Estimates for ideal, clean interfaces

With surrogate r2SCAN+rVV10, we obtain for Pm-3m LiTl(110) grown on C2/m MgV2O6(001) (remark: this method failed a lab check: work of separation) an ideal work of separation of 0.85 J/m^2.

With surrogate r2SCAN+rVV10, we obtain for Im-3m Na(110) on P6/mmm YGa2(0001) an ideal work of separation of 1.36 J/m^2.

With surrogate r2SCAN+rVV10, we obtain for Fd-3m ZrMo2(110) grown on P63mc AlN(11-20) (remark: this method failed a lab check: work of separation) an ideal work of separation of 2.67 J/m^2.

With surrogate r2SCAN+rVV10, we obtain for Pm-3n Mo3Ga(110) grown on Fm-3m Rb2Te(110) (remark: this method failed a lab check: work of separation) an ideal work of separation of 1.03 J/m^2.

With surrogate r2SCAN+rVV10, we obtain for P-62m Pd2Ge(10-10) grown on P63/mcm Hf5Si3(10-11) an ideal work of separation of 3.74 J/m^2.

With surrogate r2SCAN+rVV10, we obtain for C2/c Nb2O5(100) grown on C2/c LiTa3O8(110) an ideal work of separation of 0.35 J/m^2.

With surrogate r2SCAN+rVV10, we obtain for Pm-3m CoAl(110) grown on I41/amd YVO4(100) (remark: this method failed a lab check: work of separation) an ideal work of separation of 1 J/m^2.

With surrogate r2SCAN+rVV10, we obtain for F-43m YNiSb(110) on P-4m2 Ga2AsP(112) [zincblende (110)] an ideal work of separation of 1.46 J/m^2.

Calculations on Pm-3m TmTl(110) grown on C2/m CuAl(10-1) with surrogate r2SCAN+rVV10 yield an ideal work of separation of 2.24 J/m^2.

With surrogate r2SCAN+rVV10, we obtain for I-43d Cu15Si4(100) grown on P42/mnm ZnF2(100) (remark: this method failed a lab check: work of separation) an ideal work of separation of 0.77 J/m^2.

Calculations on the Zr(0001)–Mo-ended MoB2(0001) interface with surrogate r2SCAN+rVV10 (remark: this method has passed no lab check, and failed one on pairs that react) yield an ideal work of separation of 4.15 J/m^2.

With surrogate r2SCAN+rVV10, we obtain for P-6m2 MoP(10-10) grown on Im-3m Cs(110) an ideal work of separation of 1.3 J/m^2.

With surrogate r2SCAN+rVV10, we obtain for P3121 BeF2(10-11) grown on Pmn21 AgCd2GaS4(100) an ideal work of separation of 0.59 J/m^2.

With surrogate r2SCAN+rVV10, we obtain for Pm-3m TiRe(110) grown on P63/mcm Ti5Si3(10-11) an ideal work of separation of 4.42 J/m^2.

With surrogate r2SCAN+rVV10, we obtain for P6/mmm ZrB2(0001) grown on P-3m1 CaCd2As2(0001) (remark: this method failed a lab check: work of separation) an ideal work of separation of 2.29 J/m^2.

Calculations on Fd-3m LaRu2(100) grown on Fm-3m ScAs(100) with surrogate r2SCAN+rVV10 yield an ideal work of separation of 2.3 J/m^2.

Calculations on R-3m B6P(0001) on P-3m1 MgO2H2(0001) with surrogate r2SCAN+rVV10 yield an ideal work of separation of 0.34 J/m^2.

Calculations on Pm-3m NbIr3(100) grown on Cmcm NiB(111) with surrogate r2SCAN+rVV10 yield an ideal work of separation of 4.96 J/m^2.

Calculations on Fd-3m ZnAl2S4(110) on F-43m BeSe(110) with surrogate r2SCAN+rVV10 yield an ideal work of separation of 0.54 J/m^2.

With surrogate r2SCAN+rVV10, we obtain for P4/mbm Mo3B2(201) grown on Fm-3m YSe(100) an ideal work of separation of 1.98 J/m^2.

With surrogate r2SCAN+rVV10, we obtain for P6/mmm LaGa2(10-12) grown on Pm-3m CsPbBr3(100) (remark: this method failed a lab check: work of separation) an ideal work of separation of 1.29 J/m^2.

With surrogate r2SCAN+rVV10, we obtain for Immm V3B4(001) grown on P63/mmc WB2(10-12) an ideal work of separation of 4.88 J/m^2.

Calculations on P-3m1 Ti2O(01-11) grown on Pm-3m Sr3BiN(110) with surrogate r2SCAN+rVV10 (remark: this method failed a lab check: work of separation) yield an ideal work of separation of 0.92 J/m^2.

With surrogate r2SCAN+rVV10, we obtain for P-6m2 NbN(10-11) grown on I-4 Zr3Te(110) an ideal work of separation of 4.12 J/m^2.

With surrogate r2SCAN+rVV10, we obtain for P213 CoSi(100) grown on F-43m SiC(100) (remark: this method failed a lab check: work of separation) an ideal work of separation of 4.94 J/m^2.

With surrogate r2SCAN+rVV10, we obtain for Au(001) on ZrN(001) (rock salt structure) (remark: this method has passed no lab check, and failed one on pairs that react) an ideal work of separation of 2.44 J/m^2.

Calculations on P21212 Pd7Se4(110) grown on P63/mmc Mg(0001) with surrogate r2SCAN+rVV10 yield an ideal work of separation of 2.54 J/m^2.

With surrogate r2SCAN+rVV10, we obtain for F-43m GaAs(110) on Cmc21 Ge2ON2(110) an ideal work of separation of 0.94 J/m^2.

Calculations on Fm-3m Xe(111) grown on P-3m1 Ba5Nb4O15(0001) with surrogate r2SCAN+rVV10 yield an ideal work of separation of 0.2 J/m^2.

Calculations on Fm-3m Cu(100) grown on Fm-3m Cs2ZrCl6(111) with surrogate r2SCAN+rVV10 (remark: this method failed a lab check: work of separation) yield an ideal work of separation of 0.32 J/m^2.

Calculations on Fm-3m Ir(100) grown on Pa-3 PtP2(100) with surrogate r2SCAN+rVV10 (remark: this method failed a lab check: work of separation) yield an ideal work of separation of 3.89 J/m^2.

Calculations on P4/mbm Nb3B2(110) grown on Pca21 ZrO2(110) with surrogate r2SCAN+rVV10 (remark: this method failed a lab check: work of separation) yield an ideal work of separation of 2.29 J/m^2.